Estimated by a model fitted to DFT

* monoclinic ZrO2 [P21/c], Sr on Zr's site next to Te on O's site: ML-estimated hybrid DFT (HSE06) Eb (positive if bound) for Sr_Zr²⁻ + Te_O⁰ → (Sr_Zr–Te_O)²⁻ 0.66 eV
* bulk 2H-S₂W [P6₃/mmc], lanthanum diffusing interstitially, singly positive: estimated hybrid DFT (HSE06) migration barrier 1.45 eV
* cuprite Cu₂O [Pn3̄m], boron diffusing interstitially, singly negative: ML-DFT (r2SCAN) migration barrier 1.12 eV
* GaInO₄Zn [P2/m], interstitial vanadium atom adjacent to an interstitial fluorine atom, ordered alloy: ML-hybrid DFT (HSE06) (remark: shallow levels aren't counted) double donor level (2+/+) above Ev 2.1 eV
* HfO2 [Pca21], Be on Hf's site next to interstitial Na: ML-estimated hybrid DFT (HSE06) Eb (positive if bound) for Be_Hf²⁻ + Naᵢ⁺ → (Be_Hf–Naᵢ)⁻ 1.52 eV
* c-Si, Naᵢ–Mo_Si pair: ML-estimated hybrid DFT (HSE06) Eb (positive if bound) for Mo_Si⁰ + Naᵢ⁺ + e⁻ → (Mo_Si–Naᵢ)⁰ 0.34 eV
* hexagonal La₂O₃, Zr_La–P_O pair: ML-estimated hybrid DFT (HSE06) (remark: shallow levels aren't counted) transition level (8+/6+) above Ev 1.35 eV
* zincblende BN, Niᵢ–Feᵢ pair: ML-estimated hybrid DFT (HSE06) (remark: shallow levels aren't counted) double donor level (2+/+) above Ev 2.18 eV
* α-Al₂O₃, Re_Al–N_O pair: ML-hybrid DFT (HSE06) Eb (positive if bound) for neutral pair from neutral constituents 3.09 eV
* rocksalt MgO, Ge_Mg–Fe_Mg pair: surrogate hybrid DFT (HSE06) Eb (positive if bound) for Fe_Mg⁺ + Ge_Mg²⁺ → (Fe_Mg–Ge_Mg)³⁺ -0.7 eV
* bixbyite O₃Sc₂ [Ia3̄], bromine–vacancy pair moving on the oxygen sublattice, singly negative: surrogate DFT (r2SCAN) migration barrier 3.21 eV
* quartz-type GeO₂, V_O–Mn_Ge pair: ML-predicted hybrid DFT (HSE06) Eb (positive if bound) for neutral pair from neutral constituents 0.45 eV